compound  space group  functional  remark  result
HfZr$_{2}$PtAu$_{2}$Al$_{3}$  Amm2  ML-r²SCAN  -  bulk modulus 154 GPa
melt-quenched amorphous Si$_{0.89}$Al$_{0.11}$O$_{x}$N$_{y}$ (N/(N+O) = 0.36)  -  an ML model of a learned potential  -  mass density 2.6 g/cm3
(130)-oriented CaPtAg surface  Cmcm  ML-r²SCAN  -  electron work function 3.4 eV
Rh$_{3}$Se$_{8}$/indium arsenide (100) stack  -  ML-r²SCAN with HSE06 band edges  this method failed a lab check  electron injection barrier -0.4 eV